Rough figures, taken from calculations and perturbed at random.

The predicted electron barrier for monolayer WSi2N4 on Rh(111) (remark: this method failed a lab check: a barrier's change between two contacts, against spectra), using approximate r2SCAN+rVV10 with HSE06 band edges, is about 1.60 eV.
With approximate r2SCAN+rVV10 with HSE06 band edges, the electron barrier for a cubic LaB6(111) contact on orthorhombic Na3NpO6H2(010) (remark: this method failed a lab check: a barrier's change between two metals on one substrate) is 0.7 eV.
The electron barrier that approximate r2SCAN+rVV10 with HSE06 band edges assigns to a cubic CoAl(111) contact on trigonal SrMg2Bi2(0001) (remark: this method failed a lab check: a barrier's change between two metals on one substrate) is about 0.46 eV.
For a cubic NbN(100) contact on cubic BeS(100) (remark: this method failed a lab check: a barrier's change between two metals on one substrate), the approximate r2SCAN+rVV10 with HSE06 band edges electron barrier is about 1.67 eV.
Approximate r2SCAN with HSE06 band edges electron barrier for Gd3Si5/Si(111), with segregated As (remark: this method failed its lab check; 4f levels left out): about 0.1 eV.
At the approximate r2SCAN with HSE06 band edges level, the electron barrier for Cr3Ga/Si(110) (remark: this method failed its lab check) is 0.65 eV.
Modelling TiPt3 on InP(001) (remark: this method failed its lab check) with approximate r2SCAN with HSE06 band edges, one finds that the electron barrier is 0.2 eV.
The approximate r2SCAN with HSE06 band edges result for the electron barrier of PtSi/Ge(001) is about 0.53 eV.
The approximate r2SCAN with HSE06 band edges functional places the electron barrier for ZrC/N-terminated diamond(001) (remark: this method failed its lab check) at about 3.8 eV.
The electron barrier obtained with approximate r2SCAN+rVV10 with HSE06 band edges for Ni(001) deposited on corundum-structured Al2O3(11−20) is 3.33 eV.
Density functional theory with approximate r2SCAN+rVV10 with HSE06 band edges puts the electron barrier for a cubic TiC(100) contact on tetragonal La2O2Te(103) (remark: this method failed a lab check: a barrier's change between two metals on one substrate) at about 1.74 eV.
The approximate r2SCAN with HSE06 band edges result for the electron barrier of Zr2Ag/SiGe(001) (remark: this method failed its lab check) is 0.37 eV.
Within the approximate r2SCAN with HSE06 band edges approximation, the electron barrier for Pd2Ga/GaN(0001) (remark: this method failed its lab check) takes the value 0.89 eV.
Evaluating the electron barrier for Mo(110) deposited on corundum-structured In2O3(0001) with approximate r2SCAN+rVV10 with HSE06 band edges gives -1.2 eV.
